Machine-learning estimates for known or invented materials (not first-principles results).

| Compound | Space group | System | Theory | Result |
|---|---|---|---|---|
| PdTeBr2 | P-1 | - | ML-r2SCAN+rVV10 | isotopically pure average lattice thermal conductivity at 300 K (r2SCAN, BTE) 1.60 W/(m·K) |
| KAlTe2 | I4/mcm | - | ML-DFT-r2SCAN | isotopically pure average lattice thermal conductivity at 300 K (r2SCAN, BTE) 2.02 W/(m·K) |
| Ce3O3N2 | Cm | at 300 K | ML-DFT-r2SCAN | κ_lat without phonon-isotope scattering 7.1 W/(m·K) |
| Cu2AsN3 | Cmc2_1 | temperature: 300 | ML-DFT-r2SCAN | isotopically pure average lattice thermal conductivity at 300 K (r2SCAN, BTE) 12.3 W/(m·K) |
| Mg4PtO6 | R-3c | at 300 kelvin | ML-DFT-r2SCAN | κ_lat without phonon-isotope scattering 5.2 W/(m·K) |
| CaIn2O4 | Cccm | - | ML-r2SCAN+rVV10 | isotopically pure average lattice thermal conductivity at 300 K (r2SCAN, BTE) 4.5 W/(m·K) |
| CsSi27Sb3 | I-42m | - | ML-r2SCAN+rVV10 | isotopically pure average lattice thermal conductivity at 300 K (r2SCAN, BTE) 11.3 W/(m·K) |
| MgGa2Te4 | I-4 | - | ML-r2SCAN+rVV10 | isotopically pure average lattice thermal conductivity at 300 K (r2SCAN, BTE) 4.3 W/(m·K) |
| MgBe3C2 | P6_3mc | temperature: 300 | ML-DFT-r2SCAN | isotopically pure average lattice thermal conductivity at 300 K (r2SCAN, BTE) 29.3 W/(m·K) |
| K2TlCdInTe4Se4 | Imm2 | at 300 kelvin | ML-r2SCAN+rVV10 | κ_lat without phonon-isotope scattering 0.323 W/(m·K) |
| BaAlSe2F | F-43c | at 300 kelvin | ML-DFT-r2SCAN | κ_lat without phonon-isotope scattering 2.82 W/(m·K) |
| NiRuF6 | P-1 | at 300 kelvin | ML-r2SCAN+U | κ_lat without phonon-isotope scattering 7.8 W/(m·K) |